Machine-learning estimates, not calculations

At the estimated r²SCAN+rVV10 level, P-6m2 TaN(10-10) on R-3 MgPSe3(0001) (remark: this method failed a lab check: work of separation) shows a work of separation (WoS) of 0.3 J/m².

At the estimated r²SCAN+rVV10 level, BaNb4O6(001) on a Ge4As2Te7(0001) substrate (remark: this method failed a lab check: work of separation) shows a work of separation (WoS) of 0.7 J/m².

At the estimated r²SCAN+rVV10 level, PaN(100) on a FeNi(001) substrate shows a work of separation (WoS) of 4 J/m².

According to estimated r²SCAN+rVV10, Im-3m Nb(110) on P63mc CdSe(11-20) (remark: this method failed a lab check: work of separation) has a work of separation (WoS) of 2.1 J/m².

At the estimated r²SCAN+rVV10 level, LuRh2(110) on a Ta3Al2C(110) substrate shows a work of separation (WoS) of 5.4 J/m².

At the estimated r²SCAN+rVV10 level, Fd-3m CoCr2O4(110) on Pnma SrHfO3(001) shows a work of separation (WoS) of 3.1 J/m².

At the estimated r²SCAN+rVV10 level, PdAs2(100) on a BaPbO3(121) substrate (remark: this method failed a lab check: work of separation) shows a work of separation (WoS) of 1.5 J/m².

At the estimated r²SCAN+rVV10 level, Nb3Si(100) on a LiTl(100) substrate shows a work of separation (WoS) of 2 J/m².

At the estimated r²SCAN+rVV10 level, Ti2AlC(0001) on a MgCN2(01-12) substrate (remark: this method failed a lab check: work of separation) shows a work of separation (WoS) of 1.8 J/m².

At the estimated r²SCAN+rVV10 level, Hf3Si2(100) on a CaZrO3(010) substrate (remark: this method failed a lab check: work of separation) shows a work of separation (WoS) of 1.9 J/m².

At the estimated r²SCAN+rVV10 level, Fd-3m MgCu2(110) on P213 OsSi(100) (remark: this method failed a lab check: work of separation) shows a work of separation (WoS) of 3.7 J/m².

According to estimated r²SCAN+rVV10, MoSi2(001) on an Ag2ZnSiS4(010) substrate (remark: this method failed a lab check: work of separation) has a work of separation (WoS) of 1.2 J/m².